| Formula | Theory | Remark | Density ρ [g/cm^3] |
|---|---|---|---|
| amorphous Ge43Se26S31 | ML-r2SCAN+rVV10 | a learned potential made the glass | 3.93 |
| Al0.56Si0.25Sc0.19O0.65N0.65 glass | ML-r2SCAN+rVV10 | a learned potential made the glass | 3.19 |
| Bi38Ge27Te35 glass | ML-r2SCAN+rVV10 | a learned potential made the glass | 6.52 |
| 69SnO2·14.9In2O3·16.1SiO2 glass | ML-r2SCAN+rVV10 | a learned potential made the glass | 6.10 |